Estimates for ideal, clean interfaces

surrogate r²SCAN+rVV10 gives the hexagonal hafnium(10-10)/orthorhombic copper monotelluride (001) interface a work of separation of 1.9 J/m^2. surrogate r²SCAN+rVV10 predicts that the rutile iridium oxide (110)/tetragonal SrTiN2(001) interface (remark: this method failed a lab check: work of separation) has a work of separation of 1.6 J/m^2. surrogate r²SCAN+rVV10 predicts that the tetragonal praseodymium oxychloride (001)/hexagonal beryllium oxide (11-20) interface has a work of separation of 0.3 J/m^2. surrogate r²SCAN+rVV10 gives the B2 VTc(110)/cubic scandium trialuminide (110) interface a work of separation of 4.2 J/m^2. surrogate r²SCAN+rVV10 predicts that the orthorhombic barium iodide (100)/hafnium oxide (010) [Pbca] interface has a work of separation of 1 J/m^2. surrogate r²SCAN+rVV10 gives the L10 platinum manganese (101)/cubic trivanadium silicide (100) interface a work of separation of 4 J/m^2. surrogate r²SCAN+rVV10 gives the sodium(110)–ditungsten carbide (101) (ζ-Fe2N type) interface (remark: this method has passed no lab check, and failed one on pairs that react) a work of separation of 1.4 J/m^2. surrogate r²SCAN+rVV10 predicts that the hexagonal YCu5(0001)/trigonal dititanium oxide (0001) interface has a work of separation of 4.2 J/m^2. surrogate r²SCAN+rVV10 gives the thallium(0001)–V-terminated trivanadium silicide (111) (A15 type) interface (remark: this method has passed no lab check, and failed one on pairs that react) a work of separation of 2.2 J/m^2. surrogate r²SCAN+rVV10 gives Fd-3m YPt2(100) on Pm-3m NbRh3(110) a work of separation of 3.8 J/m^2. surrogate r²SCAN+rVV10 gives the rhombohedral thorium(IV) nitride (01-15)/rhombohedral NaErS2(0001) interface a work of separation of 0.6 J/m^2. surrogate r²SCAN+rVV10 predicts that the hexagonal cadmium sulfide (0001)A/rhombohedral Sb2Te2Se(0001) interface has a work of separation of 0.2 J/m^2. surrogate r²SCAN+rVV10 gives Pm-3m Ti3AlN(100) on P4/nmm BiOBr(001) (remark: this method failed a lab check: work of separation) a work of separation of 0.7 J/m^2. surrogate r²SCAN+rVV10 gives Cmcm NiB(010) on P4/mmm TiAl(001) a work of separation of 4.5 J/m^2. surrogate r²SCAN+rVV10 predicts that the cubic cobalt monosilicide (110)/cubic K2Pt(110) interface (remark: this method failed a lab check: work of separation) has a work of separation of 1.6 J/m^2. surrogate r²SCAN+rVV10 predicts that the pyrite-type palladium diarsenide (100)/CsCl-type YbIn(100) interface has a work of separation of 2.4 J/m^2.